Neural-network predictions (not first-principles results).

glassy 57.5Al2O3-26.8SrO-15.7SiO2 (mol%); ML-r²SCAN with HSE06's shift (remark: a learned potential made the glass; this method failed a lab check); estimated Tauc-plot optical bandgap: 5.62 eV
glassy Zr0.75Y0.25O0.957N0.612; ML-r²SCAN with HSE06's shift (remark: a learned potential made the glass; this method failed a lab check); estimated Tauc-plot optical bandgap: 3.23 eV
amorphous Hf51Si49 oxynitride with 18% N; ML-r²SCAN with HSE06's shift (remark: a learned potential made the glass; this method failed a lab check); estimated Tauc-plot optical bandgap: 4.60 eV
glassy 41TiO2-31SiO2-28HfO2 (mol%); ML-r²SCAN with HSE06's shift (remark: a learned potential made the glass; this method failed a lab check); estimated Tauc-plot optical bandgap: 4.36 eV
glassy 33.3P2O5-66.7ZrO2 (mol%); ML-r²SCAN with HSE06's shift (remark: a learned potential made the glass; this method failed a lab check); estimated Tauc-plot optical bandgap: 5.63 eV
glassy Ga50Si27S23; ML-r²SCAN with HSE06's shift (remark: a learned potential made the glass; this method failed a lab check); estimated Tauc-plot optical bandgap: 1.18 eV
glassy Si5Ti50S45; ML-r²SCAN with HSE06's shift (remark: a learned potential made the glass; this method failed a lab check); estimated Tauc-plot optical bandgap: 2.75 eV
amorphous Si59B24P17 oxide; ML-r²SCAN with HSE06's shift (remark: a learned potential made the glass; this method failed a lab check); estimated Tauc-plot optical bandgap: 7.95 eV
glassy Sb32Si19Te49; ML-r²SCAN with HSE06's shift (remark: a learned potential made the glass; this method failed a lab check); estimated Tauc-plot optical bandgap: 0.75 eV
glassy 79.3SnO2-11.7In2O3-8.9GeO2 (mol%); ML-r²SCAN with HSE06's shift (remark: a learned potential made the glass; this method failed a lab check); estimated Tauc-plot optical bandgap: 2.22 eV
amorphous Ta75Al15La10 oxide; ML-r²SCAN with HSE06's shift (remark: a learned potential made the glass; this method failed a lab check); estimated Tauc-plot optical bandgap: 4.79 eV
glassy 78.3ZrO2-15.9SiO2-5.8Al2O3 (mol%); ML-r²SCAN with HSE06's shift (remark: a learned potential made the glass; this method failed a lab check); estimated Tauc-plot optical bandgap: 5.26 eV
glassy Te12Se88; ML-r²SCAN with HSE06's shift (remark: a learned potential made the glass; this method failed a lab check); estimated Tauc-plot optical bandgap: 1.22 eV
amorphous Si52Al39Ge9 oxynitride with 28% N; ML-r²SCAN with HSE06's shift (remark: a learned potential made the glass; this method failed a lab check); estimated Tauc-plot optical bandgap: 4.92 eV
glassy Sb17Ge25Se49Te9; ML-r²SCAN with HSE06's shift (remark: a learned potential made the glass; this method failed a lab check); estimated Tauc-plot optical bandgap: 1.11 eV
amorphous Al55Ba36B9 oxynitride with 49% N; ML-r²SCAN with HSE06's shift (remark: a learned potential made the glass; this method failed a lab check); estimated Tauc-plot optical bandgap: 3.32 eV